compound & symmetry & system & functional & remark & result \\
\hline
Ga$_{2}$Cu$_{3}$Sr & Cmcm, no. 63 & - & ML-DFT (r2SCAN) & - & interband part of Im ε(ω) at a photon energy of 0.75 eV 52 \\
W$_{3}$YN$_{5}$ & Pna2$_{1}$, no. 33 & - & ML-r²SCAN+rVV10 & - & average volume per atom 11.5 Å³/atom \\
α-Al (111)/hexagonal SrCuAs (10$\bar{1}$0) & - & - & ML-r²SCAN+rVV10 with HSE06 band edges & this method failed a lab check & hole barrier height -0.05 eV \\
Al$_{2}$BaSi$_{2}$ & P$\bar{3}$m1, no. 164 & neutral $\mathrm{V_{Al}}$ defect, Al-rich chemical potentials & ML-DFT (r2SCAN) & - & unrelaxed formation energy E$_{f}$ 2.86 eV \\
RaTeS3 & Pnma & - & ML-r²SCAN and r²SCAN+rVV10 & - & refractive index n 2.39 \\
Zr$_{3}$CoNiGeAl$_{3}$ & P$\bar{6}$, no. 174 & - & ML-DFT (r2SCAN) & - & d(log moment)/d(log volume) 4.49 \\
Y4Co3Pt & P4/mmm & - & ML-DFT (r2SCAN) & - & C33 155 GPa \\
Ag$_{2}$Pd$_{4}$Si$_{3}$ & C2/m, no. 12 & - & ML-DFT (r2SCAN) & - & Poisson's ratio ν 0.389 \\
Sc2GaSi2 & P4/mbm & - & ML-DFT (r2SCAN) & - & C44 86.9 GPa \\
Zn0.5625Cd0.4375Se/Cd0.6875Mg0.3125S on InP(001) & - & - & ML-HSE06 + SOC & - & predicted band gap E$_{g}$ of Zn$_{0.5625}$Cd$_{0.4375}$Se 1.79 eV \\
Ce$_{3}$LiK$_{3}$O$_{8}$ & R$\bar{3}$m, no. 166 & - & ML-r²SCAN shifted to the HSE06 gap & - & n$_{o}$(589 nm) 1.97 \\
ZnBe(VO4)2 & P-3 & at 300 K & ML-r²SCAN+U & - & v$_{median}$ of heat-carrying phonons 2.79 km s⁻¹ \\